Surrogate-model predictions

ML-r2SCAN+rVV10 predicts that cubic MgAl2O4 (110)/hexagonal BaNiO3 (11-20) has an interfacial work of separation of 1.19 J m-2.
ML-r2SCAN+rVV10 predicts that Cu3Au-type VIr3 (111)/hexagonal close-packed Os (10-10) has an interfacial work of separation of 5.62 J m-2.
ML-r2SCAN+rVV10 predicts that rhombohedral Fe2O3 (01-12)/rhombohedral RhF3 (01-12) has an interfacial work of separation of 1.67 J m-2.
ML-r2SCAN+rVV10 gives Pm-3m YPt3(110) on Pm-3m HoHg(110) an interfacial work of separation of 3.75 J m-2.
ML-r2SCAN+rVV10 predicts that AgMg(110) on SnO2-ended BaSnO3(001) (cubic perovskite structure) (remark: this method failed a lab check: a work of adhesion's change between two substrates) has an interfacial work of separation of 2.07 J m-2.
ML-r2SCAN+rVV10 predicts that hexagonal Tb (10-11)/Mn5Si3-type Ti5Si3 (0001) has an interfacial work of separation of 2.87 J m-2.
ML-r2SCAN+rVV10 predicts that full-Heusler Co2MnGe (110)/cubic NbO (100) has an interfacial work of separation of 4.14 J m-2.
ML-r2SCAN+rVV10 gives hexagonal MgB2 (10-10)/cuprite Cu2O (111) (remark: this method failed a lab check: work of separation) an interfacial work of separation of 2.74 J m-2.
ML-r2SCAN+rVV10 predicts that hexagonal YCu5 (10-10)/cubic SrHg (111) has an interfacial work of separation of 1.83 J m-2.
ML-r2SCAN+rVV10 gives Cmcm BaPd(111) on P6322 Ni3N(11-21) an interfacial work of separation of 2.35 J m-2.
ML-r2SCAN+rVV10 predicts that tetragonal Ba2ZrO4 (001)/cubic AlAs (110) has an interfacial work of separation of 0.66 J m-2.
ML-r2SCAN+rVV10 predicts that tetragonal Mo5Si3 (110)/cubic Na2Se (110) (remark: this method failed a lab check: work of separation) has an interfacial work of separation of 1.18 J m-2.
ML-r2SCAN+rVV10 gives P42/mnm SnO2(101) on Fm-3m BaF2(110) an interfacial work of separation of 0.96 J m-2.
ML-r2SCAN+rVV10 predicts that I4/mmm Mn3Ga(001) on Fm-3m LaSe(100) has an interfacial work of separation of 1.61 J m-2.
ML-r2SCAN+rVV10 gives cubic AlP (110)/tetragonal ZnF2 (100) an interfacial work of separation of 1.65 J m-2.
ML-r2SCAN+rVV10 predicts that cubic KCl (100)/cubic AgBr (110) has an interfacial work of separation of 0.33 J m-2.
ML-r2SCAN+rVV10 gives pyrite CoS2 (100)/hexagonal MnSb (10-10) an interfacial work of separation of 1.41 J m-2.
ML-r2SCAN+rVV10 gives orthorhombic BaAg2 (011)/hexagonal WN (0001) an interfacial work of separation of 2.75 J m-2.
ML-r2SCAN+rVV10 gives P63/mmc Mo2GaC(10-10) on Pm-3m MgAu(110) an interfacial work of separation of 1.5 J m-2.
ML-r2SCAN+rVV10 predicts that monoclinic Nb2Se3 (10-1)/cubic LaPt2 (110) has an interfacial work of separation of 1.37 J m-2.
ML-r2SCAN+rVV10 predicts that cubic Ir (110)/tetragonal Nb5Te4 (100) has an interfacial work of separation of 1.93 J m-2.
ML-r2SCAN+rVV10 predicts that bct In (001)/tetragonal Mo5Si3 (110) has an interfacial work of separation of 2.39 J m-2.
ML-r2SCAN+rVV10 gives CsCl-type TbMg (110)/cubic NaCl (100) (remark: this method failed a lab check: work of separation) an interfacial work of separation of 0.34 J m-2.
ML-r2SCAN+rVV10 gives monoclinic TaTe2 (20-1)/rhombohedral YOF (0001) (remark: this method failed a lab check: work of separation) an interfacial work of separation of 0.35 J m-2.